Estimates, from a fitted model

Columns: ML-estimated energy gap [eV]; ML-estimated enthalpy of formation from the elements [eV/atom]; ML-estimated volume per atom V₀ [Å³]
Ba1 Ca1 Cd1 Sb2 | 0.77 -0.94 32.7
K2HgGeS4 | 2.9 -0.89 25.2
Ga1 S9 Sb1 Tm4 | 2.1 -1.71 21.5
CuGa0.93Sn0.07S2 | 2.3 -0.72 18.97
InHg4P5.13Br0.87 | 1.2 -0.17 23.7
Sn3W0.9Te0.1O6 | 2.4 -1.71 17.25
Ag1 Hf1 K1 Se3 (Cmcm) | 1.4 -1.19 25.4
N2 Se1 Zr2 | 2.5 -1.88 15.14
CuAlSe0.94O1.06 | 2.3 -1.54 14.23
Mn2PBrO4 | 5.0 -2.23 14.43
Cu2Zr0.95Ta0.05Se2S | 1.0 -0.91 20.3
Mn0.47Cd0.53GeN2 | 2.2 -0.26 12.67
BaCSN0.85O0.15Br | 4.1 -1.26 24.5
Bi6 Ca4 H2 O13 Ru1 | 2.4 -1.80 15.40
Ag2 Au2 Cd1 Se15 V2 | 0.9 -0.30 24.5
Cs2AgBiBr2.4I3.6 | 2.1 -1.09 40.4